Learned estimates of DFT results for real and hypothetical materials

* Ti$_{2}$Rh$_{9}$Pd [P4/mmm]: ML-r2SCAN meta-GGA interband contribution to ε$_{2}$ at 5 eV 6.1
* Pd$_{3}$Rh$_{4}$Ag$_{4}$ [Immm]: ML-r2SCAN meta-GGA interband contribution to ε$_{2}$ at 5 eV 4.5
* Eu$_{3}$Dy$_{2}$Si$_{3}$ [I4/m]: ML-r2SCAN meta-GGA interband contribution to ε$_{2}$ at 5 eV 7.0
* Rh$_{7}$IrAl$_{8}$ [Pm-3m]: ML-r2SCAN meta-GGA interband contribution to ε$_{2}$ at 5 eV 5.2
* K$_{2}$Na$_{3}$B$_{3}$ [Pmmm]: ML-r2SCAN meta-GGA interband contribution to ε$_{2}$ at 5 eV 1.0
* Ta14W [Pmmm]: ML-r2SCAN meta-GGA interband contribution to ε$_{2}$ at 5 eV 15
* MgCu2AgTe [P-3m1]: ML-r2SCAN meta-GGA interband contribution to ε$_{2}$ at 5 eV 6.2
* Hf3Zr3NiBi2 [P-62m]: ML-r2SCAN meta-GGA interband contribution to ε$_{2}$ at 5 eV 11